{"formula": "Ca₄B₆O₁₃", "sg": "I4̄3m, no. 217", "case": "nitrogen at the oxygen position (N_O)", "xc": "ML-r2SCAN with HSE06 band edges", "remark": "further charges may be stable", "acceptor level (0/−) above Ev [eV]": 2.9}
{"formula": "SrAgP", "sg": "P6₃/mmc, no. 194", "case": "oxygen at the phosphorus position (O_P)", "xc": "ML-r2SCAN with HSE06 band edges", "remark": "further charges may be stable", "acceptor level (0/−) above Ev [eV]": 0.5}
{"formula": "NaBH4", "sg": "P42/nmc", "case": "Ho on Na's site", "xc": "ML-DD-RSH-CAM", "remark": "further charges may be stable; 4f levels left out", "acceptor level (0/−) above Ev [eV]": 8.8}
{"formula": "CaGa₂S₄", "sg": "Fddd, no. 70", "case": "antimony at the sulfur position (Sb_S)", "xc": "ML-DFT-HSE06", "remark": "further charges may be stable", "acceptor level (0/−) above Ev [eV]": 1.9}